A fitted model's guesses for possibly hypothetical materials (not simulated directly)

With ML-r2SCAN, we obtain for IrNi<sub>2</sub>Se<sub>4</sub> [P-1, #2] a largest principal value of ω<sub>p</sub> of 2.91 eV.